These calculated values have been blurred a little, so none is exact

The F_N-In_Ga complex in wurtzite GaN was studied in approximate HSE06, where its reaction energy gain for F_N(+2) + In_Ga(0) → F_N–In_Ga(+2) equals -0.14 eV.